## LiPbTiTaO6 (space group Pc, #7)
ML-HSE06 results
remark: without LO-TO splitting
highest optical phonon frequency at Γ: 890 cm-1

## MoSeS (space group P-3m1), Fe on Mo's site
ML-HSE06 results
remark: further charges may be stable
charge-state transition level (0/-1) referenced to the VBM: 0.6 eV